Estimates, from a fitted model

ML-estimated lattice part of the thermal conductivity [W/m·K]:
La0.672Eu0.288Fe4Sb11.94 = 1.4
Bi6In2Sr5 = 0.67
EuMg2Ge2 = 3.8
Tl3AsO3 = 0.78
Eu0.7Sr0.3Mg2Bi2 (P-3m1) = 2.9
BaAg4Sb2 = 0.67
ZrSeO = 6.2
Si3Os = 11
Nb0.85Ni0.7SbCo0.3 = 3.6
Fe2InRu = 5.5
Ba3AlAs2.6P0.4 = 1.0
FeSb2S = 4.0
Cs2NiAs2 = 1.1
Bi1.1Sb0.9Te3 = 1.1
PbS0.31Se0.69 (Fm-3m, No. 225) = 1.5
Nd0.85V2.8Fe1.2Sb12 (Im-3, No. 204) = 1.4